A fitted model's guesses for known or invented materials.

compound  method  remark  barrier height Φ_Bn [eV]
CaMg2 contact to ZnO(0001)  ML-r2SCAN with HSE06 band edges  this method failed a lab check  -0.23
Zr5Ge3 contact to Si(110), with Se segregated at the interface  ML-r2SCAN with HSE06 band edges  this method failed a lab check  0.32